Crystal  Symmetry  Theory  Result
orthorhombic C2H7N4NaO2  Pnma, #62  ML-r²SCAN+rVV10 and HSE06  static k value 4.19
monoclinic In4Pd2Co  C2/m, #12  ML-DFT (r2SCAN)  elastic shear modulus 35.5 GPa